Co2AgSn (space group R3)
functional: ML-DFT (PBEsol)
electrical resistivity at 300 K: 30.0 μΩ-cm

orthorhombic SrSc₄O₇ (space group Pmn2₁)
functional: ML-HSE06 hybrid DFT
ion-clamped dielectric constant: 3.70

orthorhombic Sc₁₅V₆FeO₃₉ (space group Cmc2₁)
functional: ML-r2SCAN+U
electron effective mass: 23.3 m0

orthorhombic Ca₂Si (dicalcium silicide) (space group Pnma)
functional: ML-HSEsol
remark: without LO-TO splitting
highest Γ-point phonon frequency: 284 1/cm